Surrogate-model predictions

{"formula": "zircon-type HfSiO4", "case": "Sn–vacancy complex (Sn_Si–V_O)", "xc": "estimated HSE06 hybrid DFT", "binding energy (positive if they attract) (Sn_Si(0) + v_O(0) → Sn_Si–v_O(0)) [eV]": 2.03}
{"formula": "monoclinic ZrO2", "sg": "P21/c", "case": "Si on Zr's site next to interstitial H", "xc": "ML-HSE06 hybrid DFT", "remark": "shallow levels aren't counted", "transition level above valence band (+1/-1) [eV]": 3.61}
{"formula": "HfZrO4", "sg": "Pc", "case": "Fe–Li complex (Fe_Zr–Li_i), atomically ordered alloy", "xc": "ML-HSE06 hybrid DFT", "remark": "shallow levels aren't counted", "transition level above valence band (+1/0) [eV]": 0.98}
{"formula": "monoclinic HfO2", "case": "Sc–Ta complex (Sc_Hf–Ta_Hf)", "xc": "estimated HSE06 hybrid DFT", "binding energy (positive if they attract) (between neutral defects) [eV]": 4.29}
{"formula": "rutile GeO2", "case": "Hf–Co complex (Hf_Ge–Co_i)", "xc": "ML-predicted HSE06 hybrid DFT", "remark": "shallow levels aren't counted", "transition level above valence band (+3/+2) [eV]": 0.54}
{"formula": "zinc-blende ZnSe", "case": "interstitial S (S_i) diffusion, +2 charge state", "xc": "ML-estimated HSE06 hybrid DFT", "migration barrier [eV]": 0.89}
{"formula": "rhombohedral LaAlO3", "case": "La–Li complex (La_i–Li_i)", "xc": "ML-predicted HSE06 hybrid DFT", "binding energy (positive if they attract) (Fermi level at mid-gap) [eV]": -0.19}
{"formula": "zinc-blende ZnTe", "case": "migration of the Si_Zn–V_Zn pair, neutral", "xc": "ML-estimated HSE06 hybrid DFT", "migration barrier [eV]": 1.88}
{"formula": "β-Si3N4", "case": "Mn–O complex (Mn_i–O_i)", "xc": "ML-estimated HSE06 hybrid DFT", "binding energy (positive if they attract) (Mn_i(+2) + O_i(0) → Mn_i–O_i(+2)) [eV]": 1.23}
{"formula": "diamond cubic Si", "sg": "Fd-3m", "case": "Ga on Si's site next to interstitial Cl", "xc": "ML-predicted HSE06 hybrid DFT", "binding energy (positive if they attract) (Ga_Si(-1) + Cl_i(+1) → Ga_Si–Cl_i(0)) [eV]": 0.76}
{"formula": "4H-SiC", "sg": "P63mc", "case": "Ge–Pd complex (Ge_C–Pd_C)", "xc": "estimated HSE06 hybrid DFT", "remark": "shallow levels aren't counted", "transition level above valence band (0/-1) [eV]": 2.03}
{"formula": "wurtzite AlN", "sg": "P63mc", "case": "As on Al's site next to Te on N's site", "xc": "ML-predicted HSE06 hybrid DFT", "remark": "shallow levels aren't counted", "transition level below conduction band (+1/-1) [eV]": 1.34}